Estimates from a network trained on simulations for possibly hypothetical materials (not calculations):

compound & space group & case & functional & percentage contribution of four-phonon processes to the scattering of heat-carrying phonons \\
\hline
Ca$_{3}$VO$_{4}$ & #65 & temperature: 300 K & ML-r2SCAN+U & 7.4 \\
HgMgS2 & Pmn21 & at 300 K & ML-r2SCAN+rVV10 & 28.5 \\
Co$_{3}$Cr$_{4}$(PO$_{4}$)$_{6}$ & #2 & temperature: 300 K & ML-r2SCAN+U & 7.9 \\
S(C2O4)(OH)2 & Pm & at 300 K & ML-r2SCAN & 40.3 \\
NaMnAs & #129 & temperature: 300 K & ML-r2SCAN+rVV10 & 10.7 \\
Ca$_{4}$GeN$_{4}$ & #137 & temperature: 300 K & ML-r2SCAN & 4.97 \\
RaBe5O6 & C2/m & at 300 K & ML-r2SCAN & 8.1 \\
CaCr$_{2}$O$_{4}$ & #227 & temperature: 300 K & ML-r2SCAN & 3.36 \\
GaAuO$_{3}$ & #57 & temperature: 300 K & ML-r2SCAN & 7.9 \\
La$_{4}$In$_{2}$S$_{9}$ & #165 & temperature: 300 K & ML-r2SCAN+rVV10 & 7.9 \\
P$_{2}$S$_{3}$ & #31 & temperature: 300 K & ML-r2SCAN+rVV10 & 12.7 \\
Cs$_{2}$LiMnCu$_{4}$ & #36 & temperature: 300 K & ML-r2SCAN+U & 13.0 \\
Pr3Ge2O7Cl3 & P21 & at 300 K & ML-r2SCAN & 8.8 \\
SrGeN$_{2}$ & #64 & temperature: 300 K & ML-r2SCAN & 13.4 \\
Y$_{2}$MnTiO$_{6}$ & #14 & temperature: 300 K & ML-r2SCAN+U & 8.7 \\
RbCr$_{5}$S$_{8}$ & #10 & temperature: 300 K & ML-r2SCAN & 12.8 \\
BaZn$_{2}$As$_{2}$ & #164 & temperature: 300 K & ML-r2SCAN & 8.2 \\
Cd6TeSe5 & C2/m & at 300 K & ML-r2SCAN+rVV10 & 19.1 \\
TlRu11O44(IO3) & P1 & at 300 K & ML-r2SCAN & 22.9 \\
Pb$_{2}$CoO$_{2}$Cl$_{2}$ & #143 & temperature: 300 K & ML-r2SCAN+U & 14.4 \\
AgCrTiS$_{4}$ & #24 & temperature: 300 K & ML-r2SCAN & 12.4 \\
La2ZnFeO6 & R-3 & at 300 K & ML-r2SCAN+U & 18.4 \\
Sr$_{2}$CaSe$_{3}$ & #164 & temperature: 300 K & ML-r2SCAN+rVV10 & 12.4 \\
NaCaN & #189 & temperature: 300 K & ML-r2SCAN+rVV10 & 8.2 \\
K$_{3}$Sc$_{3}$ZrS$_{8}$ & #166 & temperature: 300 K & ML-r2SCAN+rVV10 & 7.6 \\
Bi$_{4}$Sc$_{2}$S$_{9}$ & #165 & temperature: 300 K & ML-r2SCAN+rVV10 & 11.1 \\
NiCoSnO5 & Pna21 & at 300 K & ML-r2SCAN+U & 2.83 \\
Pb$_{2}$HgTeO$_{6}$ & #147 & temperature: 300 K & ML-r2SCAN & 17.4 \\
CoPdS$_{2}$ & #5 & temperature: 300 K & ML-r2SCAN & 9.4 \\
NaBaLaWO$_{6}$ & #11 & temperature: 300 K & ML-r2SCAN & 12.9 \\
Co$_{4}$Ga$_{2}$O$_{9}$ & #165 & temperature: 300 K & ML-r2SCAN+U & 2.49 \\
V8AgH3O22 & Cc & at 300 K & ML-r2SCAN & 19.9 \\